Learned estimates of DFT results for real and hypothetical materials (not calculations).

hexagonal titanium niobium germanide (Ti3NbGe2) in P-62m by ML-r²SCAN → resistivity–mean free path product (ρλ) 23.6 ×10⁻¹⁶ Ω m²
tetragonal rubidium sodium thallium nitride (RbNa2TlN2) in I4/mmm by ML-r²SCAN → vib. free energy (50 K) 38.1 meV atom⁻¹
TlBaFeF6 in P-1 by ML-r²SCAN+U → E(next same-spin CB) − E(lowest CB) 0.02 eV
KTi4N5 in R-3m by ML-r²SCAN → volume-normalised absorption cross-section of a small spherical particle in water over 400–700 nm 10.3 μm²/μm³